Surrogate-model predictions

{"formula": "Ca2SnO4(010) [Pbam] with a Sn(100) [I41/amd] overlayer", "xc": "ML-r2SCAN+rVV10", "remark": "this method failed a lab check: work of separation", "interfacial work of separation [J m⁻²]": 1.28}
{"formula": "LiYF4(112) covered by Ru(0001)", "xc": "ML-r2SCAN+rVV10", "remark": "this method failed a lab check: a work of adhesion's change between two substrates", "interfacial work of separation [J m⁻²]": 0.63}
{"formula": "Fm-3m Pt(100) on Pnma SrTa2O6(100)", "xc": "ML-r2SCAN+rVV10", "remark": "this method failed a lab check: work of separation", "interfacial work of separation [J m⁻²]": 1.1}
{"formula": "P42/mnm TaO2(100) on Cmcm YSi(111)", "xc": "ML-r2SCAN+rVV10", "interfacial work of separation [J m⁻²]": 1.72}
{"formula": "CaPtF6(01-12) [R-3] with a SnWO4(010) [Pnna] overlayer", "xc": "ML-r2SCAN+rVV10", "interfacial work of separation [J m⁻²]": 0.37}
{"formula": "LaRu2(111) [Fd-3m] with an YMg(100) [Pm-3m] overlayer", "xc": "ML-r2SCAN+rVV10", "interfacial work of separation [J m⁻²]": 2.53}
{"formula": "Mo5Si3(101) covered by CoAl(110)", "xc": "ML-r2SCAN+rVV10", "remark": "this method has passed no lab check, and failed one on pairs that react", "interfacial work of separation [J m⁻²]": 3.99}
{"formula": "Ba3P2O8(0001) [R-3m] with a SrHg(110) [Pm-3m] overlayer", "xc": "ML-r2SCAN+rVV10", "remark": "this method failed a lab check: work of separation", "interfacial work of separation [J m⁻²]": 0.47}
{"formula": "Ti(0001) [P63/mmc] with a Ni3P(110) [I-4] overlayer", "xc": "ML-r2SCAN+rVV10", "interfacial work of separation [J m⁻²]": 4.35}
{"formula": "MnF2(100) [P42/mnm] with a Mo3Ga(100) [Pm-3n] overlayer", "xc": "ML-r2SCAN+rVV10", "remark": "this method failed a lab check: work of separation", "interfacial work of separation [J m⁻²]": 1.52}
{"formula": "LuPd(110) [Pm-3m] with a CoSi2(111) [Fm-3m] overlayer", "xc": "ML-r2SCAN+rVV10", "interfacial work of separation [J m⁻²]": 3.15}
{"formula": "TiO2(100) [P42/mnm] with a RuGe(100) [P213] overlayer", "xc": "ML-r2SCAN+rVV10", "interfacial work of separation [J m⁻²]": 0.71}
{"formula": "CdSiAs2(110) [I-42d] with a LaSe(100) [Fm-3m] overlayer", "xc": "ML-r2SCAN+rVV10", "remark": "this method failed a lab check: work of separation", "interfacial work of separation [J m⁻²]": 1.35}
{"formula": "IrP3(100) [Im-3] with a NdOCl(001) [P4/nmm] overlayer", "xc": "ML-r2SCAN+rVV10", "interfacial work of separation [J m⁻²]": 0.34}
{"formula": "NaHF2(01-12) [R-3m] with a CoCr2O4(110) [Fd-3m] overlayer", "xc": "ML-r2SCAN+rVV10", "interfacial work of separation [J m⁻²]": 0.81}
{"formula": "CaCrO4(100) [I41/amd] with an InI(001) [Cmcm] overlayer", "xc": "ML-r2SCAN+rVV10", "interfacial work of separation [J m⁻²]": 0.52}
{"formula": "Al2O3(01-12) [R-3c] with a Nb(100) [Im-3m] overlayer", "xc": "ML-r2SCAN+rVV10", "remark": "this method failed a lab check: work of separation", "interfacial work of separation [J m⁻²]": 1.73}
{"formula": "P63mc CdBr2(0001) on Pnma Ca3SiO(110)", "xc": "ML-r2SCAN+rVV10", "interfacial work of separation [J m⁻²]": 0.42}
{"formula": "Sr2SnS4(100) [Ama2] with a Nb3Te4(10-10) [P63/m] overlayer", "xc": "ML-r2SCAN+rVV10", "remark": "this method failed a lab check: work of separation", "interfacial work of separation [J m⁻²]": 1.06}
{"formula": "CdSe(110) [F-43m] with a Ba2BiSbO6(11-20) [R-3] overlayer", "xc": "ML-r2SCAN+rVV10", "interfacial work of separation [J m⁻²]": 0.62}
{"formula": "Ir(110) [Fm-3m] with a RuO2(100) [P42/mnm] overlayer", "xc": "ML-r2SCAN+rVV10", "interfacial work of separation [J m⁻²]": 2.9}
{"formula": "Fm-3m TbAs(100) on Fd-3m Pd13Te3(100)", "xc": "ML-r2SCAN+rVV10", "interfacial work of separation [J m⁻²]": 2.1}
{"formula": "Fddd TiSi2(111) on Pm-3m TiRe(111)", "xc": "ML-r2SCAN+rVV10", "interfacial work of separation [J m⁻²]": 5.51}
{"formula": "AgCuS(010) [Cmcm] with a TiS2(0001) [P-3m1] overlayer", "xc": "ML-r2SCAN+rVV10", "interfacial work of separation [J m⁻²]": 0.25}